Within ML-r²SCAN with HSE06 band edges, a vacant Sn site in CaSnB2S6 [R-3] (growth conditions giving the lowest defect formation energy) (remark: further charges may be stable) is found to have a defect formation enthalpy with the Fermi energy at midgap of 2.62 eV.

P on O's site in Ta4BeCdO12 [P213] was studied in an ML model of the study of a defect (r²SCAN, against HSE06's band edges) (remark: further charges may be stable), where its E_f(defect) at E_F = (E_V + E_C)/2 for the most favorable chemical potentials equals 1.97 eV.

Within ML-r²SCAN with HSE06 band edges, Ag replacing P in CuGePS [R3m] (growth conditions giving the lowest defect formation energy) (remark: further charges may be stable) is found to have a defect formation enthalpy with the Fermi energy at midgap of 1.80 eV.

In replacing Ge in Ag2MgGeSe4 [I-4] was studied in an ML model of the study of a defect (r²SCAN+rVV10, against HSE06's band edges) (remark: further charges may be stable), where its E_f(defect) at E_F = (E_V + E_C)/2 for the most favorable chemical potentials equals 0.49 eV.

Vanadium replacing Ga in InGa3P4 [P-43m] (growth conditions giving the lowest defect formation energy) was studied in ML-r²SCAN with HSE06 band edges (remark: further charges may be stable), where its defect formation enthalpy with the Fermi energy at midgap equals 1.40 eV.

Ge on Mg's site in Mg6GeO8 [Fm-3m] (in the growth that favours it most) was studied in ML-r²SCAN with HSE06 band edges (remark: further charges may be stable), where its defect formation enthalpy with the Fermi energy at midgap equals 1.04 eV.

Mg on Ge's site in MgIn4Ag2Ge3Se14 [P-1] (in the growth that favours it most) was studied in ML-r²SCAN+rVV10 with HSE06 band edges (remark: further charges may be stable), where its defect formation enthalpy with the Fermi energy at midgap equals 1.55 eV.

Within ML-r²SCAN with HSE06 band edges, S on O's site in Sr3(BO3)P [P1] (in the growth that favours it most) (remark: further charges may be stable) is found to have a defect formation enthalpy with the Fermi energy at midgap of 1.71 eV.

Mg replacing Cu in Cu2In2SeS3 [C2] (growth conditions giving the lowest defect formation energy) was studied in ML-r²SCAN with HSE06 band edges (remark: further charges may be stable), where its defect formation enthalpy with the Fermi energy at midgap equals 0.17 eV.

An interstitial P atom in NaRhS2 [R-3m] was studied in an ML model of the study of a defect (r²SCAN, against HSE06's band edges) (remark: further charges may be stable), where its E_f(defect) at E_F = (E_V + E_C)/2 for the most favorable chemical potentials equals 3.31 eV.

A vacant Ir site in RbCaIrH6 [F-43m] (growth conditions giving the lowest defect formation energy) was studied in ML-r²SCAN with HSE06 band edges (remark: further charges may be stable), where its defect formation enthalpy with the Fermi energy at midgap equals 2.62 eV.

Within ML-r²SCAN with HSE06 band edges, a vacant Se site in Sr3SeO6 [Cc] (growth conditions giving the lowest defect formation energy) (remark: further charges may be stable) is found to have a defect formation enthalpy with the Fermi energy at midgap of 5.64 eV.